Estimates, from a fitted model

Table. ML-estimated index of refraction.
Ba₃SrIrO₆ 1.89
NH₄ZnCl₃ 1.62
CsZrPO₅ 1.76
RbAsO3 1.58
Nb0.4Ta0.6BO4 2.22
Rb2Na2GeO4 1.62
Mg₀.₀₅₆Hf₀.₀₅₆Ga₀.₈₃₄₇Zn₀.₀₅₃₃N 2.33
Li₂Ca₂S₃O₁₂ 1.56
Rb₁.₉₂Cs₀.₀₈PtF₆ 1.53
RbFeI₃ 2.03
Gd₆K₂O₁₈STa₂ 1.93
Rb₂Mg₂(MoO₄)₃ 1.71
Rb₂Hg₂(SO₄)₃ 1.66
Tb₃NbO₇ 2.10
R3̄c NaPrO₂ 1.91
GeSb₆Se₁₀ 4.68
Ca₂MgSb₂(H₂O₅)₂ 1.76
Cmm2 Cd(OH₃)₂Br₂ 1.69
CsNbAs₂O₈ 1.79
Ba₀.₀₆Mg₀.₀₄Mn₀.₀₃Al₁.₉₃Zn₀.₉₁Fe₀.₀₄O₄ 1.79
Ba3LiSbO6 1.93
CdBi₂SO₇ 2.04
Li₃CdO₈ 1.72
CuB2As2H6S12 2.18